Surrogate-model predictions (not calculations).

| crystal | method | remark | Schottky barrier height for electrons [eV] |
|---|---|---|---|
| monolayer MoSSe (S side down) on Td-WTe2 | ML-r2SCAN+rVV10 with HSE06 band edges | this method failed a lab check | 0.33 |
| Ti₂CCl₂–1L-WS₂ interface | ML-r2SCAN+rVV10 with HSE06 band edges | this method failed a lab check | 0.94 |
| monolayer GeSe on RhTe2 | ML-r2SCAN+rVV10 with HSE06 band edges | this method failed a lab check | 1.54 |
| NbC(100)–1L-ZrS₂ interface | ML-r2SCAN+rVV10 with HSE06 band edges | this method failed a lab check | 0.31 |
| Ru(10-11)–1L-PdSe₂ interface | ML-r2SCAN+rVV10 with HSE06 band edges | this method failed a lab check | 1.14 |
| Cd(0001)–1L-WS₂ interface | ML-r2SCAN+rVV10 with HSE06 band edges | this method failed a lab check | 0.32 |
| TiTe₂–1L-BiOCl interface | ML-r2SCAN+rVV10 with HSE06 band edges | this method failed a lab check | 0.31 |
| monolayer WSSe (Se side down) on NiSi2(111) | ML-r2SCAN+rVV10 with HSE06 band edges | this method failed a lab check | 1.13 |